At the ML-r²SCAN level, a neutral Se vacancy in CaMo3Se4 (P-1) (Se-rich) shows an energy of formation of 3.37 eV. At the ML-r²SCAN level, a neutral missing P atom in orthorhombic Ti4UP6 (#63) (P-rich) shows an energy of formation of 2.53 eV.